Source of all values: a machine-learned model estimating the named method's output, not calculations or measurements. Some random noise has been added.

According to surrogate r²SCAN, the interfacial segregation energy for C on the Ge sublattice at the Ge (001) face beneath a layer of Bi (arsenic type) (remark: an idealized interface) equals 0.0 eV.
Note that the surrogate r²SCAN segregation energy (energy change on moving the dopant from inside the semiconductor to its most stable interface site) for Gd3Si5 on SiGe (110) with interstitial Mo at the interface (remark: an idealized interface) is -3.4 eV.
What does surrogate r²SCAN give for the bulk-to-interface transfer energy (dopant energy at the best interface site minus that in the semiconductor) of one Be atom in place of a host Si atom at the ScGa3/Si (110) interface (remark: an idealized interface)? about -3.00 eV.
For the LaC2 (relaxed from COD 4124622)/Si (001) heterointerface hosting Zn on the Si sublattice (remark: an idealized interface), surrogate r²SCAN gives the minimum segregation energy (interface minus semiconductor interior, at the most favourable site) as -1.5 eV.
The surrogate r²SCAN minimum segregation energy (interface minus semiconductor interior, at the most favourable site) for one Cu atom in an interstitial position at the buried interface of Pt3Si-covered SiGe (110) (remark: an idealized interface) is about -2.2 eV.
As for the Mo3Ge/Ge (001) heterointerface hosting one Cr atom in an interstitial position (remark: an idealized interface), the bulk-to-interface segregation energy with surrogate r²SCAN comes out at about -3.3 eV.
Question: For one Zn atom in place of a host Ge atom at the interface of CoSi on Ge (111) (remark: an idealized interface), what is the minimum segregation energy (interface minus semiconductor interior, at the most favourable site) in surrogate r²SCAN? Answer: -0.87 eV.
